| crystal | functional | remark | conduction-band edge of the second layer above that of the first layer [eV] |
|---|---|---|---|
| Ga0.6875Al0.3125P/MgSe heterojunction (substrate: GaP(001)) | ML-HSE06 + SOC | this method failed a lab check | -0.08 |
| Zn0.25Mg0.75S/ZnS0.375Se0.625 on ZnSe(001) | ML-HSE06 + SOC | this method failed a lab check | -0.36 |
| GaSb0.6875As0.3125/Al0.6875In0.3125As heterojunction (substrate: GaP(001)) | ML-HSE06 + SOC | this method failed a lab check | -0.12 |
| Al0.75Ga0.25As0.5P0.5/Al0.6875Ga0.3125As0.8125Sb0.1875 on GaAs(001) | ML-HSE06 + SOC | this method failed a lab check | 0.22 |
| In0.375Ga0.625As0.125Sb0.875/InP0.75Sb0.25 on GaSb(001) | ML-HSE06 + SOC | this method failed a lab check | -0.25 |
| Ge0.875Si0.125/Al0.5In0.5P heterojunction (substrate: Si(001)) | ML-HSE06 + SOC | this method failed a lab check | -0.09 |
| In0.4375Ga0.5625Sb/In0.125Al0.875Sb on InP(001) | ML-HSE06 + SOC | this method failed a lab check | 0.19 |
| In0.25Ga0.75As/Al0.9375Ga0.0625As0.5625P0.4375 on GaP(001) | ML-HSE06 + SOC | this method failed a lab check | -0.15 |
| AlSb0.8125As0.1875/In0.375Al0.625As0.5625Sb0.4375 heterojunction (substrate: GaSb(001)) | ML-HSE06 + SOC | this method failed a lab check | -0.33 |
| Ga0.875In0.125As/ZnTe0.625Se0.375 heterojunction (substrate: GaAs(001)) | ML-HSE06 + SOC | this method failed a lab check | 0.66 |
| Ga0.5625In0.4375Sb/Al0.625In0.375Sb heterojunction (substrate: GaSb(001)) | ML-HSE06 + SOC | this method failed a lab check | 0.57 |
| Ge0.1875Si0.8125/Ge0.21875Si0.78125 heterojunction (substrate: Si0.6875Ge0.3125(001)) | ML-HSE06 + SOC | this method failed a lab check | 0.03 |
| In0.375Al0.1875Ga0.4375As/InP heterojunction (substrate: InP(001)) | ML-HSE06 + SOC | this method failed a lab check | 0.07 |
| In0.6875Al0.3125As0.3125Sb0.6875/CdSe heterojunction (substrate: CdS0.5625Te0.4375(110)) | ML-HSE06 + SOC | this method failed a lab check | -0.57 |
| Si0.09375Ge0.90625/Si0.59375Ge0.40625 on Si0.5Ge0.5(001) | ML-HSE06 + SOC | this method failed a lab check | -0.30 |
| Ga0.5625In0.4375P/Ga0.75In0.25As heterojunction (substrate: GaAs(110)) | ML-HSE06 + SOC | this method failed a lab check | -0.38 |